Surrogate-model predictions for known or invented materials.

When Mo3O8Zn2 [P4/mmm, No. 123] is calculated with ML-r2SCAN+U and HSE06, the ε_inf is 5.4.
When Cu2F24Mn7Sb2 [C2/m, No. 12] is calculated with ML-hybrid DFT (HSE06), the ε_inf is 2.5.
We ran ML-hybrid DFT (HSE06) on chervetite (lead(II) pyrovanadate) and found that its ε_inf is 4.4.
When F3HgRb [Pm-3m, No. 221] is calculated with ML-hybrid DFT (HSE06), the ε_inf is 2.5.
We ran ML-hybrid DFT (HSE06) on BaCl17Mg2YZr2 [P-1, No. 2] and found that its ε_inf is 3.0.
We ran ML-DFT (r2SCAN) on Ba6Ce2Y2MoWO18 [P-3m1] and found that its ε_inf is 5.0.
We ran ML-DFT (r2SCAN) on CaCuMo3Na3O12 [Ia-3, No. 206] and found that its high-frequency dielectric constant ε∞ (r2SCAN) is 4.2.
We ran ML-DFT (r2SCAN) on BaCaS2 [P63/mmc] and found that its high-frequency dielectric constant ε∞ (r2SCAN) is 4.6.
When Zn2FeWO6 [P21/c] is calculated with ML-r2SCAN+U, the ε_inf is 5.7.
When BeGa3KP6Zn [P21/c, No. 14] is calculated with ML-r2SCAN and r2SCAN+rVV10, the ε_inf is 9.
When S8TeTl2 [Fdd2, No. 43] is calculated with ML-r2SCAN and r2SCAN+rVV10, the ε_inf is 6.5.
When Ba2C2F3LaO6 [Pbcn, No. 60] is calculated with ML-hybrid DFT (HSE06), the ε_inf is 2.7.
We ran ML-r2SCANh on O2RbSc [P63/mmc, No. 194] and found that its ε_inf is 3.6.
We ran ML-r2SCAN and r2SCAN+rVV10 on As2S2Te [P-1, No. 2] and found that its ε_inf is 9.
When CdZnSe2 [I-42d] is calculated with ML-DFT (r2SCAN), the high-frequency dielectric constant ε∞ (r2SCAN) is 6.5.
We ran ML-HSE06, on the structure from r2SCAN+U on NiGeO3 [R-3] and found that its ε_inf is 4.1.
When CrO7P2Rb [P21/c, No. 14] is calculated with ML-hybrid DFT (HSE06), the ε_inf is 2.8.
We ran ML-DFT (r2SCAN) on Ag2BaSe4Si [I-42m, No. 121] and found that its high-frequency dielectric constant ε∞ (r2SCAN) is 6.6.
When As5GaIn4O14 [Pna21, No. 33] is calculated with ML-hybrid DFT (HSE06), the ε_inf is 4.0.
We ran ML-hybrid DFT (HSE06) on Na2NbO14SbSe4 [Cm, No. 8] and found that its ε_inf is 3.4.
When AsCaSY [R3m, No. 160] is calculated with ML-DFT (r2SCAN), the ε_inf is 7.9.
When BaH9Tc [P63/mmc, No. 194] is calculated with ML-DFT (r2SCAN), the ε_inf is 3.7.
When IrLaO5 [P-1, No. 2] is calculated with ML-hybrid DFT (HSE06), the ε_inf is 7.2.
When LuO6Sr2Ta [Fm-3m, No. 225] is calculated with ML-hybrid DFT (HSE06), the ε_inf is 3.9.
We ran ML-DFT (r2SCAN) on AgNa3O2 [Ibam, No. 72] and found that its ε_inf is 3.8.
We ran ML-DFT (r2SCAN) on FeLi2S5Y2 [Cm, No. 8] and found that its high-frequency dielectric constant ε∞ (r2SCAN) is 6.1.
We ran ML-DFT (r2SCAN) on half-Heusler IrNbSn and found that its high-frequency dielectric constant ε∞ (r2SCAN) is 20.
When BaSrGe2Se3S3 [Cc] is calculated with ML-r2SCAN and r2SCAN+rVV10, the ε_inf is 5.3.
When CuO9Sn3Zn2 [R-3, No. 148] is calculated with ML-r2SCAN+U and HSE06, the ε_inf is 4.0.
When O4PoTi [Cmc21, No. 36] is calculated with ML-HSE06, on the structure from r2SCANh, the electronic contribution to the relative permittivity at the HSE06 level is 5.5.
We ran ML-r2SCANh on Na2OsSe4 [P-62m, No. 189] and found that its ε_inf is 7.9.
We ran ML-r2SCAN and r2SCAN+rVV10 on Bi4Se7Sn [P-3m1, No. 164] and found that its ε_inf is 18.